hexagonal Cd (10-10) on top of cubic PbS (100) by ML-r2SCAN+rVV10 with HSE06 band edges (remark: this method failed a lab check) → Schottky barrier to the valence band 0.64 eV
tetragonal NbP (001) on top of trigonal CaMg2Bi2 (0001) by ML-r2SCAN+rVV10 with HSE06 band edges (remark: this method failed a lab check) → Schottky barrier to the valence band 0.24 eV
hexagonal Ta2AlC (0001) on top of hexagonal AgCoO2 (0001) by ML-r2SCAN+rVV10 with HSE06 band edges (remark: this method failed a lab check) → Schottky barrier to the valence band 1.21 eV
trigonal PtSe2 (0001) on top of cubic ZrO2 (111) by ML-r2SCAN+rVV10 with HSE06 band edges (remark: this method failed a lab check) → Schottky barrier to the valence band 2.87 eV
CsCl-type HoHg (100) on top of cubic AlP (100) by ML-r2SCAN+rVV10 with HSE06 band edges (remark: this method failed a lab check; 4f levels left out) → Schottky barrier to the valence band 1.66 eV
cubic Pd3Sn (111) on top of orthorhombic antiperovskite Sr3SiO (100) by ML-r2SCAN+rVV10 with HSE06 band edges (remark: this method failed a lab check) → Schottky barrier to the valence band -0.04 eV
hexagonal Ru (10-10) on top of hexagonal InN (0001)B, lattice match 2 by ML-r2SCAN+rVV10 with HSE06 band edges (remark: this method failed a lab check) → Schottky barrier to the valence band 1.37 eV
orthorhombic TiSi (110) on top of α-Cr2O3 (01-12) by ML-r2SCAN+rVV10 with HSE06 band edges (remark: this method failed a lab check) → Schottky barrier to the valence band 2.87 eV
Pnma TiSi(001) on F-43m NbFeSb(110) by ML-r2SCAN+rVV10 with HSE06 band edges (remark: this method failed a lab check) → Schottky barrier to the valence band 0.79 eV
fcc Pd (111) on top of tetragonal LaCuOS (102) by ML-r2SCAN+rVV10 with HSE06 band edges (remark: this method failed a lab check) → Schottky barrier to the valence band 0.87 eV
orthorhombic PtSi (011) on top of orthorhombic Ag2O3 (010) by ML-r2SCAN+rVV10 with HSE06 band edges (remark: this method failed a lab check) → Schottky barrier to the valence band 1.51 eV
C2/m Ni3Sn4(100) on Pm-3m BaSnO3(110), fit 2 by ML-r2SCAN+rVV10 with HSE06 band edges (remark: this method failed a lab check) → Schottky barrier to the valence band 2.96 eV